Cr4Cu6P15O40 (C2/m, monoclinic); ML-r²SCAN+U and HSE06; sum of infrared (IR) band intensities 38627 km/mol
MgB2O4 (P3m1, trigonal); ML-r²SCAN; sum of infrared (IR) band intensities 6219 km/mol
CuAu3P2Se2 (P-4m2, tetragonal); ML-r²SCAN; sum of infrared (IR) band intensities 653 km/mol
SrV2H4Pb2O6 (P-1, triclinic); ML-r²SCAN+rVV10 and r²SCAN; sum of infrared (IR) band intensities 15210 km/mol
PtMg8O8 (Fm-3m, cubic); ML-r²SCAN; sum of infrared (IR) band intensities 11207 km/mol
CuHfSnO5 (P212121); ML-r²SCAN+rVV10 and r²SCAN; sum of infrared (IR) band intensities 6232 km/mol
GaI2 (Pnna, orthorhombic); ML-r²SCAN+rVV10 and r²SCAN; sum of infrared (IR) band intensities 282 km/mol
Ca2MgAsP (Cmc21); ML-r²SCAN; sum of infrared (IR) band intensities 2305 km/mol
C8H10Br2MnY4O2 (C2/c, monoclinic); ML-r²SCAN+rVV10 and HSE06; sum of infrared (IR) band intensities 9367 km/mol
CdSiO3 (Pbca, orthorhombic); ML-r²SCAN; sum of infrared (IR) band intensities 3391 km/mol
Li4(SO4)Te (P213); ML-r²SCAN; sum of infrared (IR) band intensities 5529 km/mol
CsPd(CN)3 (Fm-3m, cubic); ML-r²SCAN+U and HSE06; sum of infrared (IR) band intensities 1218 km/mol
K6Sn2Ge4Te9 (P-1, triclinic); ML-r²SCAN+rVV10 and r²SCAN; sum of infrared (IR) band intensities 2549 km/mol
SrHf2O5 (P1, triclinic); ML-r²SCAN; sum of infrared (IR) band intensities 7728 km/mol
Ca4LuO(BO3)3 (P42/mmc); ML-r²SCAN and HSE06; sum of infrared (IR) band intensities 13649 km/mol
BaCaMo2O8 (I-4m2, tetragonal); ML-r²SCAN; sum of infrared (IR) band intensities 7578 km/mol